| compound | symmetry | system | theory | remark | result |
|---|---|---|---|---|---|
| InBP2 | R3m, No. 160 | vacant phosphorus site | ML-DD-RSH-CAM | further charges may be stable | (0/-1) level's depth below the conduction band minimum 0.74 eV |
| amorphous Si–Sr–Al–O–N (28 at.% Si, 5.6 at.% Sr, 3.7 at.% Al, 53.9 at.% O and 8.8 at.% N) | - | - | ML-r2SCAN with HSE06's shift | a learned potential made the glass; this method failed a lab check | real part of the refractive index at 633 nm 1.603 |
| K2Sr3Te4O6 | Cm, No. 8 | - | ML-r2SCAN+rVV10 | - | vibrational free energy F_vib at T = 100 K 35.1 meV atom⁻¹ |
| SrMn6S3O7 | P2_1/m, No. 11 | at T = 300 K | ML-r2SCAN meta-GGA | - | median vg of heat-carrying phonons 2.58 km/s |
| Sr3MnWO6 | R-3c, No. 167 | - | ML-r2SCAN+U shifted to the HSE06 gap | - | predicted absorption edge offset above Eg 0.194 eV |
| Ti30Al5Bi18O | P-31m, No. 162 | - | ML-r2SCAN meta-GGA | - | cohesive energy (E_coh) 4.16 eV atom⁻¹ |
| lithium tetrahydroxyborate | Pbca, No. 61 | at T = 300 K | ML-r2SCAN meta-GGA | - | lattice thermal conductivity along the c axis 2.92 W/m-K |
| Ba2GeAu3Bi4 | P-4m2 | - | ML-r2SCAN+rVV10 | - | width of the photon-energy range with hyperbolic dispersion 0.046 eV |